# ML estimates

Calculations on Al$_2$SeS$_2$ (I4$_1$md) with ML-r2SCAN+rVV10 and r2SCAN yield a hole polaron binding of 95 meV.